Surrogate-model predictions for known or invented materials (not first-principles results):

With ML-r2SCAN+rVV10, we obtain for cubic ZnSe(110) on tetragonal SrO2(001) (remark: this method failed a lab check) a W_sep of 0.31 J m⁻².
Calculations on orthorhombic Ni2Si(101) on cubic Rb2PtCl6(111) with ML-r2SCAN+rVV10 (remark: this method failed a lab check) yield a W_sep of 0.78 J m⁻².
With ML-r2SCAN+rVV10, we obtain for P63/mmc CuScO2(11-22) on C2/c Li3TaO4(001) (remark: this method failed a lab check) a W_sep of 1.59 J m⁻².
With ML-r2SCAN+rVV10, we obtain for orthorhombic PdGe(011) on tetragonal CdGeAs2(100) (remark: this method failed a lab check) a W_sep of 1.29 J m⁻².
Calculations on cubic CdF2(110) on apatite Ca5P3O12F(0001) with ML-r2SCAN+rVV10 (remark: this method failed a lab check) yield a W_sep of 0.99 J m⁻².
Calculations on tetragonal TiAl(101) on monoclinic LaTaO4(001), fit 2 with ML-r2SCAN+rVV10 (remark: this method failed a lab check) yield a W_sep of 1.59 J m⁻².
With ML-r2SCAN+rVV10, we obtain for Fm-3m GeTe(100) on Cmc21 WP2(021), fit 3 (remark: this method failed a lab check) a W_sep of 1.09 J m⁻².
Calculations on Pm-3m TlBr(110) on Fd-3m Ge(100), fit 2 with ML-r2SCAN+rVV10 (remark: this method failed a lab check) yield a W_sep of 0.64 J m⁻².
With ML-r2SCAN+rVV10, we obtain for cubic CsF(100) on orthorhombic LaYO3(110) (remark: this method failed a lab check) a W_sep of 0.75 J m⁻².
Calculations on hexagonal Ti(0001) on orthorhombic Ca3VN3(010), fit 2 with ML-r2SCAN+rVV10 (remark: this method failed a lab check) yield a W_sep of 2.14 J m⁻².
Calculations on cubic ScSe(100) on cubic HfC(100) with ML-r2SCAN+rVV10 (remark: this method failed a lab check) yield a W_sep of 1.35 J m⁻².
With ML-r2SCAN+rVV10, we obtain for orthorhombic MgB4(100) on rhombohedral MgB9N(10-11) (remark: this method failed a lab check) a W_sep of 2.55 J m⁻².
With ML-r2SCAN+rVV10, we obtain for monoclinic Nb2Se3(10-1) on tetragonal SnO2(110) (remark: this method failed a lab check) a W_sep of 0.63 J m⁻².
Calculations on rhombohedral CaCN2(01-12) on tetragonal SrWO4(101) with ML-r2SCAN+rVV10 (remark: this method failed a lab check) yield a W_sep of 0.72 J m⁻².
With ML-r2SCAN+rVV10, we obtain for P-4m2 AlInAs2(100) [zincblende (110)] on Fd-3m Si(110), fit 2 (remark: this method failed a lab check) a W_sep of 2.26 J m⁻².
With ML-r2SCAN+rVV10, we obtain for body-centered cubic Na(110) on monoclinic Ni3Sn4(100) (remark: this method failed a lab check) a W_sep of 1.43 J m⁻².